ML estimates for materials that may not exist.

| Compound | Space group | Case | Theory | Remark | Result |
|---|---|---|---|---|---|
| monoclinic ZrLi$_4$S$_4$ | C2/m | S on the Li site | ML-r2SCAN+rVV10 with HSE06 band edges | further charges may be stable | (0/+) thermodynamic transition level above the valence band edge 1.24 eV |
| amorphous Al37Zr35Hf28 oxide | - | - | ML-r2SCAN with HSE06's shift | a learned potential made the glass; this method failed a lab check | estimated optical band gap (Tauc) 5.38 eV |